Compound & Method & Remark & Result \\
\hline
I41/amd YSi2(101) on P-43m Cu3NbS4(100) & ML-r²SCAN+rVV10 with HSE06 band edges & this method failed a lab check & n-type SBH 0.66 eV \\
film of NaCl(110) (Fm$\bar{3}$m) on Rb$_{2}$CaH$_{4}$(001) (I4/mmm) & ML-r²SCAN+rVV10 & this method failed a lab check & ideal work of separation (W$_{sep}$) 0.33 J/m² \\